CuInS2 (space group #122), In antisite on the S site by ML-r²SCAN with HSE06 band edges (remark: further charges may be stable) → (0/+) level relative to the valence band maximum 1.0 eV
HfTi2Nb2Sn2B8(0001) surface (space group #187) by ML-DFT-r2SCAN → WF 5.0 eV
Ag2CdZn3In2S8 (space group #1), In vacancy by ML-r²SCAN with HSE06 band edges (remark: further charges may be stable) → (-/0) level relative to the valence band maximum 1.0 eV
Ca2HfTiN4 (space group #129) by ML-DFT-r2SCAN → bulk elastic modulus 140 GPa
Zr2N2S(0001) on Mg2Si(110) by ML-r²SCAN+rVV10 with HSE06 band edges → VBO (Zr2N2S − Mg2Si) -1.2 eV
Be2Ge2AsP3 (space group #5), substitutional Al impurity at the Ge site by ML-DFT-HSE06 (remark: further charges may be stable) → (-/0) level relative to the valence band maximum 0.0 eV
RbTlSn4Mo2F16 (space group #160) by ML-DFT-HSE06 → estimated electronic band gap 3.8 eV
Zn2P2O7 (space group #15), Zn vacancy diffusion, ion charge: 2, path: the easiest by ML-HSE06 on a learned potential's paths → migration energy 0.9 eV